Estimates from a network trained on simulations for possibly hypothetical materials (not simulated directly)

With ML-DFT-HSE06, we obtain for F on O's site in ScVO4 in Cmcm (remark: further charges may be stable) a donor ionization energy (0/+1) of 1.56 eV.